Formula & Space group & Method & Elastic shear modulus [GPa] \\
\hline
Pt$_{2}$S$_{6}$Ti & C2/m & ML-r2SCAN+rVV10 & 23.5 \\
Ge$_{5}$Y$_{2}$ & Pmmn & ML-GGA-PBEsol & 53 \\